Machine-learning estimates for known or invented materials (not calculations)

crystalline BeN/amorphous ZrO2 interface, with 4.5 O/nm² at the interface by ML-DFT (r2SCAN) (remark: a learned potential made the glass) => work of separation with slabs frozen at the interface geometry 4.44 J m-2
C10H12N2O (P-1, no. 2) by ML-r2SCAN+rVV10 => hole effective mass 7.3 mₑ
SCdO2 (I-42d) by ML-r2SCAN+U and HSE06 => static dielectric constant ε0 8.1
Ru in Mo at 750 K by ML-DFT (r2SCAN) => ΔG_seg at grain boundaries -0.93 eV
Cu4AlSi (C2/m) by ML-DFT (r2SCAN) => E_form -0.08 eV/atom
Co3MnSe4 (Pmn2_1, no. 31) by ML-r2SCAN and r2SCAN+rVV10 => high-frequency dielectric constant ε∞ 9.8
Si0.15625Ge0.8125Sn0.03125/Ge on GaAs(110) by ML-HSE06+SOC (remark: this method failed a lab check) => conduction band offset ΔEc (positive if lower in Si0.15625Ge0.8125Sn0.03125) 0.01 eV
Ti2CuAu(100) surface (Pmma, no. 51) by ML-DFT (PBEsol) => electron work function 4.38 eV